Estimates for ideal, clean interfaces

a LaB6 (111) (Pm-3m)/PbS (110) (Fm-3m) stack was studied in ML-r2SCAN+rVV10 (remark: this method failed a lab check: work of separation), where its work of separation (WoS) equals 0.8 J/m^2. a TaC (100) (Fm-3m)/Cu2SnTe3 (010) (Imm2) stack was studied in ML-r2SCAN+rVV10, where its work of separation (WoS) equals 0.88 J/m^2. Within ML-r2SCAN+rVV10, a TaMoN (001) (P4/nmm)/MoB2 (10-14) (R-3m) stack is found to have a work of separation (WoS) of 2.45 J/m^2. Within ML-r2SCAN+rVV10, a ZnTe (110) (F-43m)/AlInAs2 (112) (P-4m2) [zincblende (110)] stack is found to have a work of separation (WoS) of 1.24 J/m^2. Within ML-r2SCAN+rVV10, a BaO2H2 (001) (P21/c)/Cu2MgSiSe4 (010) (Pmn21) stack is found to have a work of separation (WoS) of 0.39 J/m^2. Within ML-r2SCAN+rVV10, a Co (10-10) (P63/mmc)/Sb2Se3 (101) (Pnma) stack (remark: this method failed a lab check: work of separation) is found to have a work of separation (WoS) of 2.12 J/m^2. Within ML-r2SCAN+rVV10, a SrCO3 (100) (Pnma)/SiO2 (101) (I-42d) stack is found to have a work of separation (WoS) of 2.23 J/m^2. R3m Sb2TeSe2(0001) on P42/mnm TiO2(100) was studied in ML-r2SCAN+rVV10, where its work of separation (WoS) equals 0.22 J/m^2. a Pb (111) (Fm-3m)/Ti3B4 (001) (Immm) stack was studied in ML-r2SCAN+rVV10, where its work of separation (WoS) equals 2.12 J/m^2. a CuGaO2 (01-12) (R-3m)/AgCuS (010) (Cmcm) stack was studied in ML-r2SCAN+rVV10, where its work of separation (WoS) equals 0.43 J/m^2. Pnma PtGe(101) on Fd-3m C(111) was studied in ML-r2SCAN+rVV10 (remark: this method failed a lab check: work of separation), where its work of separation (WoS) equals 3.99 J/m^2. Within ML-r2SCAN+rVV10, Pm-3m Ni3Si(100) on P4/nmm NdOCl(001) (remark: this method failed a lab check: work of separation) is found to have a work of separation (WoS) of 0.77 J/m^2. Within ML-r2SCAN+rVV10, a Cu (111) (Fm-3m)/MnPt (110) (P4/mmm) stack is found to have a work of separation (WoS) of 3.33 J/m^2. Pnnm FeAs2(010) on F-43m CdS(110) was studied in ML-r2SCAN+rVV10, where its work of separation (WoS) equals 0.48 J/m^2. a Co2Si (001) (Pnma)/Nb5Te4 (110) (I4/m) stack was studied in ML-r2SCAN+rVV10, where its work of separation (WoS) equals 1.79 J/m^2. Within ML-r2SCAN+rVV10, a HoTe (100) (Fm-3m)/CsS (011) (Immm) stack (remark: this method failed a lab check: work of separation) is found to have a work of separation (WoS) of 0.3 J/m^2. a MgH2 (100) (P42/mnm)/RbLaS2 (10-14) (R-3m) stack was studied in ML-r2SCAN+rVV10, where its work of separation (WoS) equals 0.59 J/m^2. I4/mmm MoSi2(001) on F-43m InAs(110) was studied in ML-r2SCAN+rVV10 (remark: this method failed a lab check: work of separation), where its work of separation (WoS) equals 1.34 J/m^2. Within ML-r2SCAN+rVV10, a SiC2N4 (100) (Pn-3m)/TbNiSb (110) (F-43m) stack is found to have a work of separation (WoS) of 1.28 J/m^2. a PtSn (10-11) (P63/mmc)/PaN (111) (Fm-3m) stack was studied in ML-r2SCAN+rVV10, where its work of separation (WoS) equals 3.84 J/m^2. a CuI (110) (F-43m)/SrSnO3 (001) (Pnma) stack was studied in ML-r2SCAN+rVV10, where its work of separation (WoS) equals 0.9 J/m^2. Within ML-r2SCAN+rVV10, P63mc AlN(10-10) on R3m Ga3PO7(11-20) is found to have a work of separation (WoS) of 2.87 J/m^2. a Fe3C (010) (Pnma)/ScAl3 (111) (Pm-3m) stack was studied in ML-r2SCAN+rVV10, where its work of separation (WoS) equals 3.48 J/m^2. a Pt3Si (11-1) (C2/m)/SnO2 (101) (P42/mnm) stack was studied in ML-r2SCAN+rVV10 (remark: this method failed a lab check: work of separation), where its work of separation (WoS) equals 2.66 J/m^2. Within ML-r2SCAN+rVV10, a VB2 (10-11) (P6/mmm)/MgAl2O4 (110) (Fd-3m) stack (remark: this method failed a lab check: work of separation) is found to have a work of separation (WoS) of 1.19 J/m^2. Within ML-r2SCAN+rVV10, a PtGe2 (010) (Pnnm)/CdS (10-10) (P63mc) stack (remark: this method failed a lab check: work of separation) is found to have a work of separation (WoS) of 0.78 J/m^2. a PdCoO2 (0001) (R-3m)/NbSi2 (0001) (P6222) stack was studied in ML-r2SCAN+rVV10, where its work of separation (WoS) equals 5.59 J/m^2. Within ML-r2SCAN+rVV10, Pm-3m YMg(100) on P63/mmc Ta3AlC2(0001) is found to have a work of separation (WoS) of 3.11 J/m^2. a SnF4 (001) (I4/mmm)/Cu2GeS3 (010) (Cc) stack was studied in ML-r2SCAN+rVV10, where its work of separation (WoS) equals 0.18 J/m^2. Within ML-r2SCAN+rVV10, R-3m NaInS2(10-11) on R-3m CdCl2(0001) is found to have a work of separation (WoS) of 0.21 J/m^2. an IrSi (101) (Pnma)/TiSi2 (001) (Fddd) stack was studied in ML-r2SCAN+rVV10, where its work of separation (WoS) equals 3.32 J/m^2. Within ML-r2SCAN+rVV10, an Ir (111) (Fm-3m)/Zr9S2 (101) (I41/amd) stack is found to have a work of separation (WoS) of 5.19 J/m^2.